# Values estimated by a neural network for materials that may not exist

With ML-r2SCAN+rVV10, we obtain for Fm-3m SrO(100) on I-42d CuInSe2(110) a shortest film–substrate distance of 2.04 Å.

Calculations on Gd<sub>2</sub>O<sub>3</sub> (110) [Ia-3] with a KNdS<sub>2</sub> (10-14) [R-3m] overlayer with ML-r2SCAN+rVV10 yield a shortest film–substrate distance of 2.30 Å.

With ML-r2SCAN+rVV10, we obtain for ScF<sub>3</sub> (100) [Pm-3m] with a BaSiN<sub>2</sub> (010) [Cmce] overlayer a shortest film–substrate distance of 2.79 Å.

With ML-r2SCAN+rVV10, we obtain for Fm-3m Li2Se(111) on Pnma SrZrO3(010), fit 2 a shortest film–substrate distance of 1.91 Å.

Calculations on AlP (110) [F-43m] with a TbN (100) [Fm-3m] overlayer with ML-r2SCAN+rVV10 yield a shortest film–substrate distance of 1.91 Å.

Calculations on InF<sub>3</sub> (0001) [R-3c] with a Mg (10-10) [P6<sub>3</sub>/mmc] overlayer with ML-r2SCAN+rVV10 yield a shortest film–substrate distance of 1.89 Å.

Calculations on MnPS<sub>3</sub> (001) [C2/m] with a Co<sub>2</sub>MnGa (100) [Fm-3m] overlayer with ML-r2SCAN+rVV10 yield a shortest film–substrate distance of 2.15 Å.

Calculations on PrOI (001) [P4/nmm] with a Pd<sub>2</sub>Si (0001) [P-62m] overlayer with ML-r2SCAN+rVV10 yield a shortest film–substrate distance of 2.98 Å.

Calculations on BaHfN<sub>2</sub> (001) [P4/nmm] with a Zr<sub>2</sub>Se (100) [Pnnm] overlayer with ML-r2SCAN+rVV10 yield a shortest film–substrate distance of 2.40 Å.

Calculations on Pm-3m YbPd(110) on P2/c MgWO4(110) with ML-r2SCAN+rVV10 yield a shortest film–substrate distance of 2.18 Å.

With ML-r2SCAN+rVV10, we obtain for CaMg<sub>2</sub>Sb<sub>2</sub> (0001) [P-3m1] with a Li<sub>2</sub>O (111) [Fm-3m] overlayer a shortest film–substrate distance of 2.04 Å.

Calculations on BN (110) [F-43m] with a TiS<sub>2</sub> (0001) [P-3m1] overlayer with ML-r2SCAN+rVV10 yield a shortest film–substrate distance of 3.13 Å.